Machine-learning estimates, not calculations

{"compound": "hexagonal VB₂(101̄1) grown on 413 MAX phase AlTi₄N₃(0001)", "method": "surrogate r²SCAN+rVV10", "work of separation W_sep [J m-2]": 5}